* rhombohedral Cu3RhO6 (space group R3), (11-20) surface: ML-DFT (r2SCAN) ionization potential 6.39 eV
* tetragonal MoO2(001) on top of rhombohedral Sb2Te3(0001): ML-r2SCAN+rVV10 with HSE06 band edges (remark: this method failed a lab check) electron barrier -0.32 eV